Properties predicted by machine learning for possibly hypothetical materials (not simulated directly).

Calculations on glassy Y0.6Ge0.4O1.7 with ML-HSE (remark: a learned potential made the glass) yield a predicted electronic gap counting tail states of 4.9 eV.

Calculations on glassy silicon magnesium strontium oxynitride (Mg/(Si+Mg+Sr) = 0.31, Sr/(Si+Mg+Sr) = 0.29, N/(N+O) = 0.21) with ML-r²SCAN (remark: a learned potential made the glass) yield a predicted electronic gap counting tail states of 3.0 eV.